Estimated by a model fitted to DFT

Compound & Symmetry & System & Theory & Result \\
\hline
monoclinic HfO2 & - & 1NN complex of the Mg_Hf substitutional defect with the P-on-Hf substitution & ML-HSE06 & energy released by the reaction Mg_Hf(-2) + P_Hf(-3) → Mg_Hf–P_Hf(-5) -0.76 eV \\
tetragonal SrTiO3 & - & K_Ti-Ni_i complex & ML-estimated HSE06 & binding energy (positive if they attract) (K_Ti(0) + Ni_i(+2) → K_Ti–Ni_i(+2)) 0.34 eV \\
diamond-cubic Ge & Fd-3m & complex of a N atom occupying a Ge site and Zn substituting for Ge & ML-predicted HSE06 & binding energy of the -1 complex 1.41 eV \\
wurtzite AlN & - & complex of Si substituting for N and the N_i defect at nearest-neighbour separation & ML-estimated HSE06 & binding energy at E_F = mid-gap 2.24 eV \\
Cu2O & Pn-3m & Hf replacing a Cu atom paired with a Li_i interstitial & ML-estimated HSE06 & E_B (neutral) 0.69 eV \\
wurtzite BeO & P63mc & nearest-neighbor pair of a H_i interstitial and Hf on the Be site & ML-estimated HSE06 & fixed-charge binding energy (q = -3) 0.26 eV \\
HfZrO4 & Pc & In substituting for Hf beside substitutional C on the O sublattice, an ordered alloy & ML-estimated HSE06 & binding energy evaluated at mid-gap 1.35 eV \\
wurtzite GaN & P63mc & interstitial C next to interstitial Na & surrogate HSE06 & defect-pair binding energy for C_i(-1) + Na_i(+1) → C_i–Na_i(0) 1.11 eV \\